These calculated values have been blurred a little, so none is exact

Q: What does approximate HSE06 give for the N vacancy next to a Si vacancy in sinoite (Si2N2O) (remark: v_N–v_Si(-3) can rearrange into a lower defect; v_N–v_Si(-3) may not be converged; v_N–v_Si can rearrange into a lower defect; v_N can rearrange into a lower defect; the host may rearrange around v_Si(-2); v_Si can rearrange into a lower defect)?
A: The energy gain upon v_N(-1) + v_Si(-2) → v_N–v_Si(-3) is 4.9 eV.

Task: estimate the approximate HSE06 result for a vacant O site next to a V_O vacancy in ferroelectric orthorhombic HfO2.
Answer: energy gain upon v_O(-2) + v_O(-2) → v_O–v_O(-4) 0.64 eV